Zr<sub>2</sub>CdCuRu<sub>5</sub> in Cm was studied in ML-DFT-PBEsol, where its electrical resistivity at 300 K equals 50 μΩ-cm.
Within ML-DFT-r2SCAN, AuCS<sub>2</sub> in R-3m is found to have a shear modulus of 8.2 GPa.
amorphous Zn64Sb29Si7 oxide was studied in ML-DFT-r2SCAN (remark: a learned potential made the glass), where its static dielectric constant equals 13.4.
glassy Se<sub>57</sub>Si<sub>23</sub>S<sub>20</sub> was studied in ML-r2SCAN+rVV10 (remark: a learned potential made the glass), where its Young's modulus of elasticity equals 11.1 GPa.
Within ML-r2SCAN on a learned potential's paths, F vacancy migration in Ra<sub>2</sub>Mn<sub>2</sub>OSe<sub>2</sub>F<sub>2</sub> in I4/mmm (ion charge: -1, path: the easiest) is found to have an activation energy for migration of 0.61 eV.
Within ML-DFT-r2SCAN, BaCdO2 in R-3m is found to have a directionally averaged lattice thermal conductivity κ<sub>l</sub> at 300 K for a monoisotopic composition (Peierls–Boltzmann equation, r2SCAN) of 3.20 W/mK.
Within ML-DFT-r2SCAN, the (111) surface of Zr3Au3N in Fd-3m is found to have an E<sub>surf</sub> of 1.55 J/m2.
Within ML-r2SCAN+rVV10, sodium tetraselenide in I4/mcm is found to have a bulk modulus B<sub>0</sub> of 29.1 GPa.
Fm-3m Mg2Ge(110) on F-43m AlAs(110) was studied in ML-r2SCAN+rVV10 (remark: this method failed a lab check), where its work of separation equals 1.28 J/m2.
YCuGe<sub>3</sub> in P2/m was studied in ML-DFT-r2SCAN, where its formation enthalpy equals -0.42 eV per atom.
Within ML-DFT-HSE06, LaGaPo<sub>2</sub> in Amm2 is found to have an estimated VBM–CBM gap of 0.14 eV.
crystalline HfIrC<sub>2</sub> on an a-ZrO<sub>2</sub> substrate was studied in ML-DFT-r2SCAN (remark: a learned potential made the glass; this method failed a lab check), where its metal gate effective work function equals 4.19 eV.
A (21-30)-oriented surface of gallium antimonide in P6<sub>3</sub>mc (from the bulk band edges) was studied in ML-DFT-HSE06, where its E<sub>vac</sub> − E<sub>VBM</sub> equals 4.65 eV.
Within ML-DFT-r2SCAN, ZrAl<sub>2</sub>Sn in I4/mmm is found to have a formation enthalpy of -0.37 eV per atom.
Within an ML model of a dielectric-dependent hybrid + spin-orbit coupling, the BiSc<sub>0.25</sub>Ga<sub>0.75</sub>O<sub>3</sub>–Ba<sub>0.5</sub>Ca<sub>0.5</sub>Hf<sub>0.5</sub>Ti<sub>0.5</sub>O<sub>3</sub> heterointerface, (001) orientation, at the in-plane lattice constant of La<sub>0.5</sub>Y<sub>0.5</sub>ScO<sub>3</sub> (remark: this method failed a lab check) is found to have an electron barrier from BiGa<sub>0.75</sub>Sc<sub>0.25</sub>O<sub>3</sub> into Ba<sub>0.5</sub>Ca<sub>0.5</sub>Hf<sub>0.5</sub>Ti<sub>0.5</sub>O<sub>3</sub> of 0.10 eV.
Within ML-HSE06 + spin-orbit coupling, the In<sub>0.4375</sub>Ga<sub>0.5625</sub>As<sub>0.25</sub>P<sub>0.75</sub>–Ga<sub>0.6875</sub>In<sub>0.3125</sub>As heterointerface, (110) orientation, at the in-plane lattice constant of InP (remark: this method failed a lab check) is found to have a hole barrier from In<sub>0.4375</sub>Ga<sub>0.5625</sub>As<sub>0.25</sub>P<sub>0.75</sub> into In<sub>0.3125</sub>Ga<sub>0.6875</sub>As of -0.24 eV.
Within ML-r2SCAN with hybrid band edges, an a-Y<sub>0.8</sub>In<sub>0.2</sub>O<sub>1.29</sub>N<sub>0.14</sub>/4H-SiC stack (remark: a learned potential made the glass; this method failed a lab check) is found to have a conduction band offset (Y<sub>0.8</sub>In<sub>0.2</sub>O<sub>1.29</sub>N<sub>0.14</sub> minus 4H-SiC) of -0.78 eV.
Within ML-DFT-r2SCAN, GdSn2NbV8O28 in P21/c is found to have a shear modulus of 27.8 GPa.
the AlAs–Ga<sub>0.625</sub>Al<sub>0.375</sub>As heterointerface, (001) orientation, at the in-plane lattice constant of In<sub>0.125</sub>Ga<sub>0.875</sub>P was studied in ML-HSE06 + spin-orbit coupling (remark: this method failed a lab check), where its electron barrier from AlAs into Al<sub>0.375</sub>Ga<sub>0.625</sub>As equals 0.38 eV.
Within ML-r2SCAN+rVV10 with HSE06 band edges, the Pa-3 MgTe<sub>2</sub>(100)/I4<sub>1</sub>/a HfGeO<sub>4</sub>(001) heterojunction is found to have a hole barrier from MgTe<sub>2</sub> into HfGeO<sub>4</sub> of 4.01 eV.
Within ML-DFT-r2SCAN, a (001)-oriented surface of potassium metaantimonate in C2/m is found to have an E<sub>surf</sub> of 0.42 J/m2.
glassy SiO<sub>2</sub>-Sc<sub>2</sub>O<sub>3</sub> (molar ratio 94.7:5.3) was studied in ML-DFT-HSE06 (remark: a learned potential made the glass), where its estimated E<sub>g</sub> including tail states equals 6.09 eV.
Al<sub>2</sub>PdMoO<sub>8</sub> in P321 was studied in ML-DFT-r2SCAN, where its bulk modulus B<sub>0</sub> equals 205 GPa.
Within ML-r2SCAN+rVV10, a (001)-oriented surface of Sr<sub>2</sub>SnGeTe<sub>4</sub> in P2/m (from the bulk band edges) is found to have an E<sub>vac</sub> − E<sub>VBM</sub> of 4.55 eV.
Within ML-DFT-HSE06, Ba<sub>9</sub>Cu<sub>2</sub>Cd<sub>4</sub>Pd<sub>14</sub> in C2/m is found to have an estimated VBM–CBM gap of 0.00 eV.
monolayer PdSe<sub>2</sub>/W(110) was studied in ML-r2SCAN+rVV10, where its unrelaxed interfacial cleavage energy equals 4.88 J/m2.
Within ML-r2SCAN+rVV10, glassy S<sub>37</sub>Ta<sub>34</sub>Sb<sub>21</sub>Ga<sub>8</sub> (remark: a learned potential made the glass) is found to have a Young's modulus of elasticity of 67 GPa.
A dilute V solute in titanium in P6<sub>3</sub>/mmc was studied in ML-DFT-r2SCAN, where its enthalpy of solution from the pure element equals 0.46 eV.
Hg0.5Zn0.5S/GaAs on Al0.625Ga0.375As(001) was studied in ML-HSE06 + spin-orbit coupling (remark: this method failed a lab check), where its hole barrier from Hg<sub>0.5</sub>Zn<sub>0.5</sub>S into GaAs equals -0.97 eV.
Rb vacancy migration in Rb<sub>2</sub>Nb<sub>3</sub>F<sub>9</sub> in C2/m (ion charge: 2, path: the easiest) was studied in ML-HSE06 on a learned potential's paths, where its activation energy for migration equals 0.64 eV.
Within ML-r2SCAN+rVV10, AgPt<sub>4</sub>Te<sub>8</sub> in R-3m is found to have a formation enthalpy of -0.29 eV per atom.
Within ML-r2SCAN with HSE06 band edges, a Ti-on-vanadium substitution (Ti<sub>V</sub>) in lithium trivanadate in C2/c (growth conditions giving the lowest defect formation energy) (remark: further charges may be stable) is found to have a defect formation energy with E<sub>F</sub> halfway between the VBM and CBM of 1.70 eV.